Co dissolved in Mo at 800 K
functional: ML-r²SCAN
grain boundary segregation free energy: -1.0 eV

In dissolved in Al at 600 K
functional: ML-r²SCAN
grain boundary segregation free energy: -0.5 eV

Sn in Pd at 600 K
functional: ML-r²SCAN
grain boundary segregation free energy: -0.2 eV

V in W at 600 K
functional: ML-r²SCAN
grain boundary segregation free energy: -0.2 eV

Mg dissolved in Ti at 600 K
functional: ML-r²SCAN
grain boundary segregation free energy: -0.2 eV

P in Pd at 750 K
functional: ML-r²SCAN
grain boundary segregation free energy: -1.3 eV

Ge dissolved in Cu at 800 K
functional: ML-r²SCAN
grain boundary segregation free energy: -0.4 eV

Bi dissolved in Cu at 850 K
functional: ML-r²SCAN
grain boundary segregation free energy: -1.0 eV

Bi dissolved in Pd at 550 K
functional: ML-r²SCAN
grain boundary segregation free energy: -0.4 eV

Tl dissolved in Au at 900 K
functional: ML-r²SCAN
grain boundary segregation free energy: -0.4 eV

V in Ti at 400 K
functional: ML-r²SCAN
grain boundary segregation free energy: -0.2 eV

Ga dissolved in Pd at 700 K
functional: ML-r²SCAN
grain boundary segregation free energy: -0.3 eV

Re dissolved in Cu at 700 K
functional: ML-r²SCAN
grain boundary segregation free energy: -0.3 eV

Pd in hcp Co at 400 K
functional: ML-r²SCAN
grain boundary segregation free energy: -0.3 eV

O dissolved in Ag at 800 K
functional: ML-r²SCAN
grain boundary segregation free energy: -0.3 eV

Al dissolved in Pt at 850 K
functional: ML-r²SCAN
grain boundary segregation free energy: 0.0 eV

As dissolved in Pt at 400 K
functional: ML-r²SCAN
grain boundary segregation free energy: -0.8 eV

La dissolved in Ti at 750 K
functional: ML-r²SCAN
grain boundary segregation free energy: -0.4 eV

La dissolved in W at 600 K
functional: ML-r²SCAN
grain boundary segregation free energy: -2.7 eV

Na dissolved in Al at 900 K
functional: ML-r²SCAN
grain boundary segregation free energy: -0.8 eV

C dissolved in W at 650 K
functional: ML-r²SCAN
grain boundary segregation free energy: -2.8 eV

Fe dissolved in Ti at 900 K
functional: ML-r²SCAN
grain boundary segregation free energy: -0.4 eV

Br in Rh at 550 K
functional: ML-r²SCAN
grain boundary segregation free energy: -1.4 eV

O in Co at 650 K
functional: ML-r²SCAN
grain boundary segregation free energy: -1.0 eV